Machine-learning estimates, not calculations

B on Hf's site next to Mg on Hf's site in HfSiO4 (I41/amd) was studied in estimated HSE06 (remark: shallow levels aren't counted), where its double acceptor level (-1/-2) above Ev equals 1.71 eV.

Within estimated HSE06, a Ge_Y-Niᵢ pair in cubic Y₂O₃ (Ia3̄, no. 206) (remark: shallow levels aren't counted) is found to have a double donor level (+2/+1) above Ev of 2.62 eV.

Within surrogate HSE06, a B_Ga-Fe_Ga pair in zinc-blende GaP (remark: shallow levels aren't counted) is found to have an acceptor level (0/-1) above Ev of 0.84 eV.

A Sn_Al-Te_O pair in α-Al₂O₃ was studied in ML-HSE06 (remark: shallow levels aren't counted), where its double donor level (+2/+1) above Ev equals 1.5 eV.

An Ag_C-Be_Si pair in 4H-SiC was studied in surrogate HSE06 (remark: shallow levels aren't counted), where its acceptor level (0/-1) above Ev equals 1.39 eV.

Within estimated HSE06, a Fe_Ga-Crᵢ pair in wurtzite GaN (remark: shallow levels aren't counted) is found to have a double donor level (+2/+1) above Ev of 1.2 eV.

Within ML-estimated HSE06, a C_O-Sb_La pair in rhombohedral perovskite AlLaO₃ (remark: shallow levels aren't counted) is found to have a double donor level (+2/+1) above Ev of 2.7 eV.

A Mn_Al-Feᵢ pair in wurtzite AlN was studied in ML-predicted HSE06 (remark: shallow levels aren't counted), where its triple donor level (+3/+2) above Ev equals 0.08 eV.

A rhenium dopant on a zirconium site paired with the vanadium interstitial in monoclinic ZrO₂ (P2₁/c, no. 14) was studied in ML-HSE06 (remark: shallow levels aren't counted), where its triple donor level (+3/+2) above Ev equals 2.75 eV.

A Pd_Si-Ru_Si pair in diamond cubic Si (Fd3̄m, no. 227) was studied in surrogate HSE06 (remark: shallow levels aren't counted), where its donor level (+1/0) above Ev equals 0.68 eV.

Within estimated HSE06, a Be_Si-Ga_Si pair in β-Si₃N₄ (P6₃/m, no. 176) (remark: shallow levels aren't counted) is found to have a triple acceptor level (-2/-3) above Ev of 2.42 eV.

Within surrogate HSE06, a Re_Ga-Fᵢ pair in ZnGaInO₄ (P2/m, no. 10) (an ordered alloy) (remark: shallow levels aren't counted) is found to have a double donor level (+2/+1) above Ev of 2.08 eV.

Within ML-HSE06, an indium vacancy paired with the vanadium interstitial in bixbyite In₂O₃ (Ia3̄, no. 206) (remark: shallow levels aren't counted) is found to have a donor level (+1/0) above Ev of 1.73 eV.

A N_O-Sb_La pair in hexagonal La₂O₃ was studied in ML-HSE06 (remark: shallow levels aren't counted), where its transition level (-1/-3) above Ev equals 4.42 eV.

A Nb_Si-V_O pair in sinoite (Si₂N₂O) was studied in surrogate HSE06 (remark: shallow levels aren't counted), where its acceptor level (0/-1) above Ev equals 4.22 eV.

Ca on Ti's site next to Se on O's site in rutile TiO2 (P42/mnm) was studied in ML-HSE06 (remark: shallow levels aren't counted), where its transition level (0/-2) above Ev equals 1.39 eV.

A Sc_Ga-Ti_Ga pair in zinc-blende GaAs (F4̄3m, no. 216) was studied in ML-estimated HSE06 (remark: shallow levels aren't counted), where its donor level (+1/0) above Ev equals 0.69 eV.

Within ML-estimated HSE06, Sn-site Re adjacent to O-site F in rutile SnO2 (remark: shallow levels aren't counted) is found to have a triple donor level (+3/+2) above Ev of 1.88 eV.

An Al_W-Cl_S pair in tungstenite (WS₂) (P6₃/mmc, no. 194) was studied in ML-predicted HSE06 (remark: shallow levels aren't counted), where its double acceptor level (-1/-2) above Ev equals 0.55 eV.

C on Ga's site next to interstitial C in beta-Ga2O3 (C2/m) was studied in estimated HSE06 (remark: shallow levels aren't counted), where its transition level (+1/-1) above Ev equals 4.02 eV.

A La_Hf-P_O pair in m-HfO₂ was studied in surrogate HSE06 (remark: shallow levels aren't counted), where its transition level (0/-2) above Ev equals 2.93 eV.

Within surrogate HSE06, a F_O-S_O pair in low quartz (SiO₂) (remark: shallow levels aren't counted) is found to have a transition level (+1/-1) above Ev of 5.11 eV.

Within surrogate HSE06, Lu on Ge's site next to Ti on Ge's site in rutile GeO2 (P42/mnm) (remark: shallow levels aren't counted) is found to have an acceptor level (0/-1) above Ev of 0.64 eV.

Within ML-predicted HSE06, Al on Sr's site next to B on Ti's site in tetragonal SrTiO3 (I4/mcm) (remark: shallow levels aren't counted) is found to have a transition level (+2/0) above Ev of 0.6 eV.

A N_O-Crᵢ pair in ZrHfO₄ (Pc, no. 7) (an ordered alloy) was studied in estimated HSE06 (remark: shallow levels aren't counted), where its double acceptor level (-1/-2) above Ev equals 5.13 eV.

An interstitial H atom neighboring Cu incorporated on the B sublattice in cubic BAs was studied in estimated HSE06 (remark: shallow levels aren't counted), where its acceptor level (0/-1) above Ev equals 0.64 eV.

Within ML-HSE06, a La_Ga-Zn_Ga pair in CuAu-I ordered GaInAs₂ (P4̄m2, no. 115) (an ordered alloy) (remark: shallow levels aren't counted) is found to have an acceptor level (0/-1) above Ev of 0.09 eV.

Within ML-estimated HSE06, an Y_Be-Cuᵢ pair in wurtzite BeO (remark: shallow levels aren't counted) is found to have a triple acceptor level (-2/-3) above Ev of 9.46 eV.

Within surrogate HSE06, Cl on Se's site next to P on Zn's site in zinc-blende ZnSe (F-43m) (remark: shallow levels aren't counted) is found to have a transition level (+2/0) above Ev of 1.21 eV.

Within surrogate HSE06, a Se_N-Fᵢ pair in hexagonal BN (remark: shallow levels aren't counted) is found to have a transition level (+2/0) above Ev of 0.12 eV.